Learned estimates of DFT results for real and hypothetical materials (not first-principles results)

When Cu on Cd's site in Cu2CdGeTe4 (I-42m) is calculated with ML-DD-RSH-CAM (remark: further charges may be stable), the E_CBM - E(1-/0) is 0.7 eV.